Surrogate-model predictions

Calculations on the nearest-neighbour configuration of La on the B sublattice and Be occupying one B site in hexagonal BN with ML-HSE06 (remark: shallow levels aren't counted) yield a depth of the +1/0 level below the CBM of 4.3 eV.
With surrogate HSE06, we obtain for Nb on Hf's site next to Te on O's site in monoclinic HfO2 (P21/c) (remark: shallow levels aren't counted) a -2/-3 level below the conduction band minimum of 0.12 eV.
With ML-predicted HSE06, we obtain for Be on Si's site next to Fe on C's site in 4H-SiC (P63mc) (remark: shallow levels aren't counted) a E_C − ε(+2/+1) of 2.82 eV.
With ML-HSE06, we obtain for B on Si's site next to Na on Si's site in α-quartz SiO2 (remark: shallow levels aren't counted) an energy of the +1/0 transition below the conduction band bottom of 6.4 eV.
With estimated HSE06, we obtain for the nearest-neighbour pair of a single Hf atom replacing Al and Be occupying one Al site in corundum (Al2O3) (remark: shallow levels aren't counted) a transition level below conduction band (+1/0) of 7.37 eV.